Estimates for ideal, clean interfaces

Compound, Method, Remark, Result
cobalt sulfarsenide (010) [Pca2₁] covered by lutetium monosulfide (100) [Fm3̄m], estimated r²SCAN+rVV10, this method failed a lab check: work of separation, work of separation (WoS) 2.05 J/m2
zirconium silicate (100) [I4₁/amd] covered by ruthenium aluminide (110) [Pm3̄m], estimated r²SCAN+rVV10, this method failed a lab check: work of separation, work of separation (WoS) 1.07 J/m2
hafnium disilicide (010) [Cmcm] covered by Hf₃Te₂ (001) [I4/mmm], estimated r²SCAN+rVV10, -, work of separation (WoS) 1.66 J/m2
iridium (001) on top of yttrium monosilicide (010), estimated r²SCAN+rVV10, "this method has passed no lab check, and failed one on pairs that react", interfacial cleavage energy 4.02 J/m2
platinum (110) [Fm3̄m] covered by gold (111) [Fm3̄m], estimated r²SCAN+rVV10, -, work of separation (WoS) 2.94 J/m2
yttrium diboride (112̄0) [P6/mmm] covered by tantalum hemicarbide (011̄1) [P3̄m1], estimated r²SCAN+rVV10, -, work of separation (WoS) 3.46 J/m2
R-3m MgAl2Se4(0001) on P63/mmc InGaO3(0001), estimated r²SCAN+rVV10, -, work of separation (WoS) 0.25 J/m2
nickel monoaluminide (110) [Pm3̄m] covered by iron rhodium (100) [Pm3̄m], estimated r²SCAN+rVV10, -, work of separation (WoS) 3.72 J/m2
Fm-3m HoTe(100) on Fm-3m KCl(110), estimated r²SCAN+rVV10, this method failed a lab check: work of separation, work of separation (WoS) 0.35 J/m2
VNi₃ (101) [I4/mmm] covered by gold (110) [Fm3̄m], estimated r²SCAN+rVV10, -, work of separation (WoS) 4.22 J/m2
calcium orthostannate (010) [Pbam] covered by cobalt aluminate (111) [Fd3̄m], estimated r²SCAN+rVV10, -, work of separation (WoS) 1.93 J/m2
P6222 TaGe2(10-10) on I-42d CuInSe2(110), estimated r²SCAN+rVV10, this method failed a lab check: work of separation, work of separation (WoS) 1.43 J/m2
thallium (0001) on top of strontium molybdate (112), estimated r²SCAN+rVV10, this method failed a lab check: a work of adhesion's change between two substrates, interfacial cleavage energy 0.47 J/m2
silver selenate (011) [Fddd] covered by SrBi₂O₄ (100) [C2/m], estimated r²SCAN+rVV10, -, work of separation (WoS) 0.54 J/m2
vanadium pentoxide (001) [P2₁/m] covered by scandium monosulfide (100) [Fm3̄m], estimated r²SCAN+rVV10, this method failed a lab check: work of separation, work of separation (WoS) 2.04 J/m2
Pm-3m SrHg(110) on P4/mbm Nb3B2(110), estimated r²SCAN+rVV10, -, work of separation (WoS) 2.29 J/m2